Approximate values: calculated results with some random noise added.

System: In in place of Ge or Si at the interface of Ge on Si(001) (1.69×10¹⁴ per cm²); functional: approximate r2SCAN meta-GGA; energy change on moving the impurity from the main interface site to a substitutional site in the third atomic layer of Si: 0.45 eV.
Modelling Ca in Ti at 500 K with approximate r2SCAN meta-GGA, one finds that the Gibbs free energy of grain boundary segregation is about -0.35 eV.
Property: relative energy (Ga site in bulk-like Al₀.₅Ga₀.₅As vs. main interface site); system: substitutional Cd on the Al or Ga site at the Al₀.₅Ga₀.₅As/GaAs(001) heterointerface (1.56×10¹⁴/cm²); approximate HSE06 hybrid DFT value: 0.1 eV.
As for Cl on S's site next to Cl on S's site in 2H-MoS2 (P63/mmc), the (1+/0) defect level above the top of the valence band with approximate HSE06 hybrid DFT comes out at about 0.50 eV.
Method: approximate r2SCAN+rVV10 with HSE06 band edges; property: CBM of CsO relative to HfS₂; structure: Immm CsO(010) on P-3m1 HfS2(0001); value: about 2.1 eV.
The approximate HSE06 hybrid DFT result for the (1-/2-) defect level above the top of the valence band of a nearest-neighbor Vac(In)–Si(In) pair in ZB InP (remark: Si_In–v_In can rearrange into a lower defect) is about 0.79 eV.
Within approximate dielectric-dependent hybrid + SOC, the VBM of β-Al₀.₇₅In₀.₂₅GaO₃ relative to β-Al₀.₅Ga₁.₅O₃ for the interface of β-AlₓIn₁₋ₓGaO₃ (x = 0.75) with β-(AlₓGa₁₋ₓ)₂O₃ (x = 0.25), (001) orientation, at the in-plane lattice constant of β-Ga₂O₃ (remark: this method failed a lab check: barrier for holes) comes to 0.05 eV.
The approximate HSE06 hybrid DFT prediction for the (0/1-) defect level above the top of the valence band of the Cl(C) defect in 4H-SiC is about 2.4 eV.
With approximate HSE06 hybrid DFT, the migration barrier along [1 1̄ 0] for N migration by the interstitial mechanism in SnO2 (P42/mnm, rutile, charge +1, unpaired electrons: 2) (remark: If the spin changes on the way, to 0 unpaired electrons, the barrier in r2SCAN could be as low as 1.06 eV; If the spin changes on the way, to 0 unpaired electrons, the barrier in HSE06 could be as low as 1.03 eV) is about 1.6 eV.
Density functional theory with approximate r2SCAN meta-GGA puts the 2D migration barrier in the (0 0 1) plane for Vac(N)-mediated P(N) diffusion in WC-type TaN (P6̄m2, No. 187) at about 5.3 eV.
If you need the 2D migration barrier in the (0 0 1) plane for Fe migration by the vacancy mechanism in GaN (P63mc, wurtzite, on Ga's site, paired with a vacancy of Ga, charge -3, unpaired electrons: 5), approximate HSE06 hybrid DFT gives 1.8 eV.
If you need the 2D migration barrier in the (0 0 1) plane for In hopping between interstitial positions in hexagonal La₂O₃ (P3̄m1, No. 164, q=+3) (remark: The lowest form's or the saddle's largest moves, in the smaller cell and then in HSE06, add up to over 0.8 Å, so HSE06's value is less sure), approximate r2SCAN meta-GGA gives 1.6 eV.
